Estimates for ideal, clean interfaces

With estimated r2SCAN+rVV10, we obtain for a RuAl (110)/Y$_{3}$Ge$_{5}$ (001) junction a work of interfacial separation of 3.1 J m-2. With estimated r2SCAN+rVV10, we obtain for Fe (110) on top of Al$_{2}$O$_{3}$ (11−20) (corundum structure) (remark: this method failed a lab check: a work of adhesion's change between two substrates) a work of separation (WoS) of 1.99 J m-2. With estimated r2SCAN+rVV10, we obtain for Mg (0001) on top of TiAl-ended Ti$_{3}$AlC (111) (antiperovskite type) (remark: this method has passed no lab check, and failed one on pairs that react) a work of separation (WoS) of 2.21 J m-2. With estimated r2SCAN+rVV10, we obtain for P63/mmc La(0001) on Im-3m Nb(110) a work of interfacial separation of 2.73 J m-2.